Predictions of a model fitted to DFT for known or invented materials

Ta2PdSe7 in C2/m, no. 12
functional: ML-HSE
estimated E_gap with SO coupling: 0.01 eV

Sc3Ti2CuSe2O12 in C2/c, no. 15
functional: ML-HSE
estimated E_gap with SO coupling: 2.38 eV